{"compound": "SnGeSi2", "space_group": "Pna21", "system": "(120) surface", "method": "ML-DFT (r2SCAN)", "E_vac − E_VBM [eV]": 4.82}
{"compound": "K0.5Na0.5SbO3/YGaO3 on La0.5Y0.5ScO3(001)", "method": "an ML model of a dielectric-dependent hybrid with spin–orbit coupling", "remark": "this method failed a lab check", "valence band offset (K0.5Na0.5SbO3 relative to YGaO3) [eV]": -0.40}
{"compound": "monoclinic Ca3Lu2ScTe6", "space_group": "No. 12", "method": "ML-r2SCAN+rVV10", "bare plasma frequency ω_pl [eV]": 3.42}
{"compound": "I-43d Bi4Si3O12(100) on Cmcm KCuO2(110)", "method": "ML-r2SCAN+rVV10", "remark": "this method failed a lab check", "ideal work of separation (W_sep) [J m⁻²]": 0.46}